Surrogate-model predictions for real and hypothetical materials (not first-principles results):

When SiMgOxNy glass (Si:Mg = 56:44, O:N = 78:22) is calculated with ML-r2SCAN+rVV10 (remark: a learned potential made the glass), the formation energy relative to the pure elements is -2.54 eV per atom.